formula & space group & method & result \\
\hline
CrPt & Cmmm & ML-r2SCAN meta-GGA & L* value 80.1 \\
CuMg(SeO$_{4}$)$_{2}$ & P2$_{1}$/c & ML-r2SCAN shifted to the HSE06 gap & predicted excess of the optical onset over the energy gap 0.090 eV \\
BaYAgO$_{3}$ & P2$_{1}$/m & ML-r2SCAN meta-GGA & electron polaron mass 1.50 m_0 \\
Ba$_{6}$La$_{2}$O$_{11}$ & P2$_{1}$ & ML-HSE06 hybrid DFT & predicted smallest direct gap 4.04 eV \\